These calculated values have been blurred a little, so none is exact

We ran approximate hybrid DFT (HSE06) on diffusion of Ge-site As via Ge vacancies in diamond-cubic Ge (charge state -2, unpaired electrons: 1) (remark: At the lowest form or the saddle a carrier is only weakly bound, and spreads over much of the supercell; The program warned of excitonic_instability at the lowest form or on the highest hop, so an electronic state may not be the lowest) and found that its 3D migration energy barrier E<sub>m</sub> is 0.67 eV.
We ran approximate hybrid DFT (HSE06) on diffusion of Si-site Ga via Si vacancies in 4H-SiC (charge state -2, unpaired electrons: 3) (remark: The lowest form has the vacancy as far from the guest as the definition allows, so they may repel, and be kept together only by the definition; At the lowest form or the saddle a carrier is only weakly bound, and spreads over much of the supercell; If the spin changes on the way, to 1 unpaired electrons, the barrier in r2SCAN could be as low as 3.64 eV; If the spin changes on the way, to 1 unpaired electrons, the barrier in HSE06 could be as low as 3.52 eV) and found that its E<sub>m</sub> in the (0 0 1) plane is 3.3 eV.
We ran approximate DFT (r2SCAN) on Sb migration by the interstitial mechanism in C (Fd-3m) (diamond-cubic, charge +1, unpaired electrons: 2) (remark: The final single points moved r2SCAN's barrier by +0.16 eV, so it depends on the k-points, or on which electronic state a run finds; If the spin changes on the way, to 0 unpaired electrons, the barrier in r2SCAN could be as low as 5.20 eV; If the spin changes on the way, to 0 unpaired electrons, the barrier in HSE06 could be as low as 5.27 eV) and found that its 3D migration energy barrier E<sub>m</sub> is 6.56 eV.
We ran approximate DFT (r2SCAN) on N hopping between interstitial positions in hcp Ru and found that its barrier to migration in the [0 0 1] direction is 0.7 eV.
We ran approximate DFT (r2SCAN) on P migration by the interstitial mechanism in ZnS (F-43m) (zinc-blende, charge -1) and found that its 3D migration energy barrier E<sub>m</sub> is 0.66 eV.
When Ge migration by the interstitial mechanism in InP (F-43m) (zinc-blende, charge +2) is calculated with approximate DFT (r2SCAN), the 3D migration energy barrier E<sub>m</sub> is 1.21 eV.
We ran approximate DFT (r2SCAN) on In hopping between interstitial positions in polar orthorhombic HfO<sub>2</sub> (charge state +1) and found that its barrier to migration in the [0 0 1] direction is 1.46 eV.
When Zr migration by the vacancy mechanism in Rh (Fm-3m) (fcc, on Rh's site, paired with a vacancy of Rh) is calculated with approximate DFT (r2SCAN), the 3D migration energy barrier E<sub>m</sub> is 2.11 eV.
When vanadium hopping between interstitial positions in α-quartz GeO<sub>2</sub> (charge state +2, unpaired electrons: 3) is calculated with approximate hybrid DFT (HSE06), the barrier to migration in the [0 0 1] direction is 0.25 eV.
When diffusion of Zn-site Be via Zn vacancies in zinc blende ZnTe (charge state -2) is calculated with approximate hybrid DFT (HSE06), the 3D migration energy barrier E<sub>m</sub> is 1.39 eV.
When Mo hopping between interstitial positions in bixbyite Y<sub>2</sub>O<sub>3</sub> (charge state +2, unpaired electrons: 2) is calculated with approximate hybrid DFT (HSE06) (remark: If the spin changes on the way, to 4 unpaired electrons, the barrier in r2SCAN could be as low as 2.21 eV; If the spin changes on the way, to 4 unpaired electrons, the barrier in HSE06 could be as low as 2.28 eV), the 3D migration energy barrier E<sub>m</sub> is 2.97 eV.
We ran approximate DFT (r2SCAN) on Zr hopping between interstitial positions in zinc blende GaP (charge state +1, unpaired electrons: 3) (remark: If the spin changes on the way, to 1 unpaired electrons, the barrier in r2SCAN could be as low as 1.49 eV; If the spin changes on the way, to 1 unpaired electrons, the barrier in HSE06 could be as low as 1.59 eV) and found that its 3D migration energy barrier E<sub>m</sub> is 2.39 eV.
We ran approximate DFT (r2SCAN) on diffusion of Ti-site Ni via Ti vacancies in hcp Ti and found that its E<sub>m</sub> in the (0 0 1) plane is 0.92 eV.
When Pd migration by the interstitial mechanism in GaSb (F-43m) (zinc-blende, charge 0) is calculated with approximate DFT (r2SCAN), the 3D migration energy barrier E<sub>m</sub> is 0.37 eV.
We ran approximate DFT (r2SCAN) on Cu migration by the vacancy mechanism in NiSi2 (Fm-3m) (fluorite-type, on Ni's site, paired with a vacancy of Ni) (remark: In r2SCAN the search met a form with two or more host atoms on other elements' sites, 2.9 eV under the path's top) and found that its 3D migration energy barrier E<sub>m</sub> is 3 eV.
We ran approximate DFT (r2SCAN) on Br hopping between interstitial positions in anatase TiO<sub>2</sub> (charge state -1) and found that its E<sub>m</sub> in the (0 0 1) plane is 0.86 eV.